Estimated by a model fitted to DFT

Within ML-estimated r2SCAN+rVV10, columbite CaNb2O6(010) with a cubic K2Pt(110) overlayer is found to have a work of interfacial separation of 0.97 J m⁻².

Au(001) bonded to Co-terminated CoSi(111) was studied in ML-estimated r2SCAN+rVV10 (remark: this method has passed no lab check, and failed one on pairs that react), where its work of separation (WoS) equals 2.63 J m⁻².

Within ML-estimated r2SCAN+rVV10, TiSi2(111) (Fddd) with a cubic LaMg(111) overlayer is found to have a work of interfacial separation of 2.69 J m⁻².

I4/mmm TiAl3(112) on P63/mmc BaAgSb(0001) was studied in ML-estimated r2SCAN+rVV10 (remark: this method failed a lab check: work of separation), where its work of interfacial separation equals 0.64 J m⁻².

I4mm Pb2ZrTiO6(110) [perovskite (100)] on Cmcm Sr2Ta2O7(010) was studied in ML-estimated r2SCAN+rVV10, where its work of interfacial separation equals 1.3 J m⁻².

Within ML-estimated r2SCAN+rVV10, hexagonal FeSn(10-10) with a hexagonal AlB2(0001) overlayer is found to have a work of interfacial separation of 2.57 J m⁻².

Within ML-estimated r2SCAN+rVV10, fcc Cu(110) with a tetragonal Ta5Ge3(101) overlayer is found to have a work of interfacial separation of 3.23 J m⁻².

hexagonal BeO(11-20) with a hexagonal Zr(10-11) overlayer was studied in ML-estimated r2SCAN+rVV10 (remark: this method failed a lab check: work of separation), where its work of interfacial separation equals 1.19 J m⁻².

hexagonal PtSb(10-10) with a bcc Na(110) overlayer was studied in ML-estimated r2SCAN+rVV10, where its work of interfacial separation equals 1.37 J m⁻².

Within ML-estimated r2SCAN+rVV10, hexagonal MoTe2(0001) with a cubic RbH(100) overlayer is found to have a work of interfacial separation of 0.3 J m⁻².

cubic InP(100) with a tetragonal CuMnAs(001) overlayer was studied in ML-estimated r2SCAN+rVV10 (remark: this method failed a lab check: work of separation), where its work of interfacial separation equals 2.26 J m⁻².

Within ML-estimated r2SCAN+rVV10, Fm-3m La(110) on P43212 ZnP2(001) (remark: this method failed a lab check: work of separation) is found to have a work of interfacial separation of 2.04 J m⁻².

Within ML-estimated r2SCAN+rVV10, hexagonal CdSe(10-10) with a rhombohedral NiBr2(0001) overlayer is found to have a work of interfacial separation of 0.21 J m⁻².

Within ML-estimated r2SCAN+rVV10, cubic ScNiSb(110) with a cubic Cs2TeCl6(110) overlayer is found to have a work of interfacial separation of 1.46 J m⁻².

Within ML-estimated r2SCAN+rVV10, Al(001) bonded to LaPO4(001) (remark: this method failed a lab check: a work of adhesion's change between two substrates) is found to have a work of separation (WoS) of 0.68 J m⁻².

cubic KTaO3(110) with a bcc Ta(110) overlayer was studied in ML-estimated r2SCAN+rVV10 (remark: this method failed a lab check: work of separation), where its work of interfacial separation equals 2 J m⁻².

tetragonal Hf2Si(101) with a monoclinic Pd7Se2(10-1) overlayer was studied in ML-estimated r2SCAN+rVV10, where its work of interfacial separation equals 4.35 J m⁻².

Within ML-estimated r2SCAN+rVV10, cubic K2Se(111) with an antifluorite Mg2Si(111) overlayer is found to have a work of interfacial separation of 0.43 J m⁻².

Within ML-estimated r2SCAN+rVV10, orthorhombic Hf3AlN(021) with an AlB2-type YSi2(10-10) overlayer is found to have a work of interfacial separation of 3.34 J m⁻².

tetragonal Mo5Si3(101) with a bcc Ta(110) overlayer was studied in ML-estimated r2SCAN+rVV10, where its work of interfacial separation equals 4.76 J m⁻².

cubic CdSe(110) with a cubic YNiBi(100) overlayer was studied in ML-estimated r2SCAN+rVV10, where its work of interfacial separation equals 1.1 J m⁻².

Within ML-estimated r2SCAN+rVV10, cubic NiAl(110) with a cubic V3Sb(110) overlayer is found to have a work of interfacial separation of 4.35 J m⁻².

Within ML-estimated r2SCAN+rVV10, La(111) bonded to WSi2(110) (remark: this method has passed no lab check, and failed one on pairs that react) is found to have a work of separation (WoS) of 2.85 J m⁻².

P6222 NbGe2(10-11) on Pm-3n Nb3Ge(100) was studied in ML-estimated r2SCAN+rVV10, where its work of interfacial separation equals 3.85 J m⁻².

Within ML-estimated r2SCAN+rVV10, P4/mbm Hf3Si2(110) on Im-3m Mo(110) is found to have a work of interfacial separation of 5.04 J m⁻².

Within ML-estimated r2SCAN+rVV10, defect chalcopyrite ZnAl2Se4(100) with a CsCl-type YbIn(110) overlayer (remark: this method failed a lab check: work of separation) is found to have a work of interfacial separation of 1.13 J m⁻².

monoclinic MgMoO4(110) with a trigonal Ni2In3(10-10) overlayer was studied in ML-estimated r2SCAN+rVV10 (remark: this method failed a lab check: work of separation), where its work of interfacial separation equals 0.64 J m⁻².

Within ML-estimated r2SCAN+rVV10, chalcopyrite AgAlTe2(110) with a tetragonal Cs2HgO2(001) overlayer is found to have a work of interfacial separation of 0.33 J m⁻².

Within ML-estimated r2SCAN+rVV10, β-Mo2N(001) with a TaN(10-11) (P-6m2) overlayer is found to have a work of interfacial separation of 4.02 J m⁻².

γ-Bi2MoO6(120) with a cubic GaP(110) overlayer was studied in ML-estimated r2SCAN+rVV10, where its work of interfacial separation equals 0.98 J m⁻².

Within ML-estimated r2SCAN+rVV10, hexagonal BN(0001) with a monoclinic HfSe3(001) overlayer is found to have a work of interfacial separation of 0.29 J m⁻².

Within ML-estimated r2SCAN+rVV10, P4/mcc NbTe4(111) on P63/mmc NbSe2(0001) is found to have a work of interfacial separation of 0.35 J m⁻².